Surrogate-model predictions

## monoclinic hafnium(IV) oxide in P2_1/c, (Y_Hf–O_i) defect complex
ML-estimated DFT-HSE06 results
remark: shallow levels aren't counted
transition level above valence band (-1/-3): 2.69 eV

## 4H-carborundum in P6_3mc, (F_C–S_C) defect complex
surrogate DFT-HSE06 results
binding energy (positive if they attract) (between neutral defects): 1.71 eV